* triclinic C2H8N8O6 (P-1, triclinic), (010)-oriented surface: ML-DFT-r2SCAN tensile surface stress averaged over directions 0.2 N/m
* orthorhombic germanium(II) sulfide (Pnma, orthorhombic): ML-r²SCAN+rVV10 vibrational free energy (298 K) -19 meV/atom
* monoclinic La4AsTe2Se (P2/m, monoclinic): ML-r²SCAN+rVV10 elastic constant (C13) 53 GPa
* orthorhombic Sr3Th4MgIrO2 (Pnc2, orthorhombic): ML-DFT-r2SCAN hydrostatic bulk modulus 49 GPa
* La3ScCu3Pt (P4/mmm): ML-DFT-r2SCAN elastic constant (C66) 21 GPa
* monoclinic Ti3As2Pt3Au (Cm, monoclinic): ML-DFT-r2SCAN colour CIELAB (L*) 77
* Ca3Au3In (Pnma): ML-DFT-r2SCAN mean interband ε2 from 800 to 2500 nm 41
* monoclinic Y6BiAu5 (C2/m, monoclinic): ML-r²SCAN+rVV10 formation energy with spin-orbit coupling -0.9 eV/atom
* tetragonal PbSnO4 (I41md, tetragonal): ML-DFT-r2SCAN largest shear d 0.9 pC/N
* Cd0.5625Hg0.4375S/Mg0.9375Hg0.0625Se heterojunction (substrate: InP(001)): ML-HSE06 + SOC estimated first layer's gap 1.3 eV
* tetragonal YCo4Sn4Be2 (I-42m, tetragonal): ML-DFT-r2SCAN mean field temperature 76 K
* tetragonal PdAu2Zn (P4mm, tetragonal): ML-DFT-r2SCAN interband ε2 (1.25 eV) 15